Sm₃MnAlS₇ (space group #173) by ML-DFT (r2SCAN) → bulk modulus 64 GPa
AlSi₂As (space group #122) by ML-hybrid DFT (HSE06) → predicted band gap 1.20 eV